Estimates for ideal, clean interfaces

Formula	Functional	Remark	Ideal work of separation (W_sep) [J m⁻²]
film of cubic LaSe (100) on tetragonal Ni3P (100)	surrogate r2SCAN+rVV10	-	2.3
film of monoclinic Pt3Si (11-1) on rhombohedral NiS (10-11)	surrogate r2SCAN+rVV10	-	2.4
P63/mmc Zn(0001) on P3121 Te(10-10)	surrogate r2SCAN+rVV10	this method failed a lab check: work of separation	0.5
film of bct In (110) on triclinic Fe3Al2Si3 (001)	surrogate r2SCAN+rVV10	this method failed a lab check: work of separation	2.4
P21/c MoO2(10-1) on P63/mmc Pt2B(0001)	surrogate r2SCAN+rVV10	-	1.6
film of cubic V3Si (110) on rhombohedral RbHoS2 (10-11)	surrogate r2SCAN+rVV10	this method failed a lab check: work of separation	1.8
I4/mcm CuAl2(101) on Pm-3m TiRu(100)	surrogate r2SCAN+rVV10	-	4.8
I4/mcm W5Si3(101) on I4/mcm Mo5Si3(101)	surrogate r2SCAN+rVV10	-	5.7